PbFCl-type EuIF
functional: ML-r2SCAN shifted to the HSE06 gap
direct optical absorption onset E_onset at 1 μm⁻¹: 3.5 eV

Sr2Si5BiN17 (Cc)
functional: ML-r2SCAN+rVV10 shifted to the HSE06 gap
direct optical absorption onset E_onset at 1 μm⁻¹: 3.5 eV

Pb3O2(MoO4) (P21/m, No. 11)
functional: ML-r2SCAN+rVV10 shifted to the HSE06 gap
direct optical absorption onset E_onset at 1 μm⁻¹: 3.6 eV

Sr5PbS6 (C2/m)
functional: ML-r2SCAN shifted to the HSE06 gap + SOC
direct optical absorption onset E_onset at 1 μm⁻¹: 3.4 eV

BeZnTe2 (Pna21, No. 33)
functional: ML-r2SCAN+rVV10 shifted to the HSE06 gap
direct optical absorption onset E_onset at 1 μm⁻¹: 3.3 eV

Ag2MnSrCl6 (R3, No. 146)
functional: ML-r2SCAN+rVV10 shifted to the HSE06 gap
direct optical absorption onset E_onset at 1 μm⁻¹: 4.7 eV

ordered Sr0.5Ca0.5MgF4 (I-4m2, No. 119)
functional: ML-r2SCAN shifted to the HSE06 gap
direct optical absorption onset E_onset at 1 μm⁻¹: 9.1 eV

C10H9MoO (P21, No. 4)
functional: ML-r2SCAN+rVV10 shifted to the HSE06 gap
direct optical absorption onset E_onset at 1 μm⁻¹: 2.9 eV

Fr3PdH5 (P4/mbm, No. 127)
functional: ML-r2SCAN shifted to the HSE06 gap
direct optical absorption onset E_onset at 1 μm⁻¹: 3.3 eV

Cr2OF8 (P1, No. 1)
functional: ML-r2SCAN+U+rVV10 shifted to the HSE06 gap
direct optical absorption onset E_onset at 1 μm⁻¹: 3.0 eV

Li2MnOF4 (Cc, No. 9)
functional: ML-r2SCAN+U shifted to the HSE06 gap
direct optical absorption onset E_onset at 1 μm⁻¹: 3.6 eV

Rb2CaBeSb2 (P-4m2)
functional: ML-r2SCAN+rVV10 shifted to the HSE06 gap
direct optical absorption onset E_onset at 1 μm⁻¹: 2.1 eV

NaLaBr4 (P2/m)
functional: ML-r2SCAN+rVV10 shifted to the HSE06 gap
direct optical absorption onset E_onset at 1 μm⁻¹: 4.9 eV

CaGa2As2O7 (R32)
functional: ML-r2SCAN shifted to the HSE06 gap
direct optical absorption onset E_onset at 1 μm⁻¹: 5.4 eV

RbLi2PuBr6 (R-3, No. 148)
functional: ML-r2SCAN+rVV10 shifted to the HSE06 gap
direct optical absorption onset E_onset at 1 μm⁻¹: 4.8 eV

Li2NpSe3 (Cmmm, No. 65)
functional: ML-r2SCAN shifted to the HSE06 gap
direct optical absorption onset E_onset at 1 μm⁻¹: 2.0 eV

Na2Sn(HPO3)2 (Pnma)
functional: ML-r2SCAN+U shifted to the HSE06 gap
direct optical absorption onset E_onset at 1 μm⁻¹: 5.2 eV

Al2MgPtO6 (P21/c, No. 14)
functional: ML-r2SCAN shifted to the HSE06 gap
direct optical absorption onset E_onset at 1 μm⁻¹: 4.2 eV

La6B2RuS14 (P3, No. 143)
functional: ML-r2SCAN shifted to the HSE06 gap
direct optical absorption onset E_onset at 1 μm⁻¹: 1.7 eV

Tl2Cu2ThSe4 (P-1, No. 2)
functional: ML-r2SCAN+rVV10 shifted to the HSE06 gap
direct optical absorption onset E_onset at 1 μm⁻¹: 2.0 eV

FrCuPuS3 (Cmcm, No. 63)
functional: ML-r2SCAN+rVV10 shifted to the HSE06 gap
direct optical absorption onset E_onset at 1 μm⁻¹: 1.6 eV

NaFe(CN)3 (R-3, No. 148)
functional: ML-r2SCAN shifted to the HSE06 gap
direct optical absorption onset E_onset at 1 μm⁻¹: 5.0 eV

ZrPtGe (F-43m, No. 216)
functional: ML-r2SCAN shifted to the HSE06 gap
direct optical absorption onset E_onset at 1 μm⁻¹: 2.4 eV

Mg2LaBiCu2O7 (Ima2, No. 46)
functional: ML-r2SCAN shifted to the HSE06 gap
direct optical absorption onset E_onset at 1 μm⁻¹: 2.9 eV

K2PdBrCl5 (Cm, No. 8)
functional: ML-r2SCAN+rVV10 shifted to the HSE06 gap
direct optical absorption onset E_onset at 1 μm⁻¹: 2.2 eV

Sr2PaN3 (Fddd, No. 70)
functional: ML-r2SCAN shifted to the HSE06 gap
direct optical absorption onset E_onset at 1 μm⁻¹: 2.6 eV

Ba3Ge4 (P23, No. 195)
functional: ML-r2SCAN shifted to the HSE06 gap
direct optical absorption onset E_onset at 1 μm⁻¹: 0.8 eV

RbBa3LaV3Se16 (Immm, No. 71)
functional: ML-r2SCAN+rVV10 shifted to the HSE06 gap
direct optical absorption onset E_onset at 1 μm⁻¹: 1.5 eV

LiGaGe2N4 (I-42m, No. 121)
functional: ML-r2SCAN+rVV10 shifted to the HSE06 gap
direct optical absorption onset E_onset at 1 μm⁻¹: 3.5 eV

K(H2)(SH) (Pmc21)
functional: ML-r2SCAN+rVV10 shifted to the HSE06 gap
direct optical absorption onset E_onset at 1 μm⁻¹: 4.9 eV

BaIn2GeF8 (Pmmn)
functional: ML-r2SCAN shifted to the HSE06 gap
direct optical absorption onset E_onset at 1 μm⁻¹: 3.7 eV

K3In(PO4)2 (P21/c, No. 14)
functional: ML-r2SCAN shifted to the HSE06 gap
direct optical absorption onset E_onset at 1 μm⁻¹: 6.3 eV